Approximate values from a learned model for known or invented materials:

Task: estimate the ML-r²SCAN with HSE06 band edges result for a V$_{3}$Pt/AlAs(001) Schottky contact (remark: this method failed a lab check).
Answer: electron barrier 0.94 eV

Task: estimate the ML-r²SCAN with HSE06 band edges result for a TiB/O-terminated diamond(001) Schottky contact (remark: this method failed a lab check).
Answer: electron barrier 3.22 eV

Q: What does ML-r²SCAN with HSE06 band edges give for a Rh$_{2}$Sn/AlN(000$\bar{1}$) Schottky contact (remark: this method failed a lab check)?
A: The electron barrier is 3.58 eV.

Task: estimate the ML-r²SCAN with HSE06 band edges result for a CoSn$_{2}$/CdZnTe$_{2}$(001) Schottky contact (remark: this method failed a lab check).
Answer: electron barrier 0.69 eV

Q: What does ML-r²SCAN with HSE06 band edges give for a WRh$_{3}$/SiGe(001) Schottky contact (remark: this method failed a lab check)?
A: The electron barrier is 0.75 eV.

Q: What does ML-r²SCAN with HSE06 band edges give for a LaGa$_{2}$/AlSb(001) Schottky contact (remark: this method failed a lab check)?
A: The electron barrier is 0.65 eV.

Task: estimate the ML-r²SCAN with HSE06 band edges result for a Pd$_{2}$Ga/c-BN(001) Schottky contact (remark: this method failed a lab check).
Answer: electron barrier 3.36 eV

Task: estimate the ML-r²SCAN with HSE06 band edges result for a ZrRu$_{2}$/diamond(001) Schottky contact (remark: this method failed a lab check).
Answer: electron barrier 3.88 eV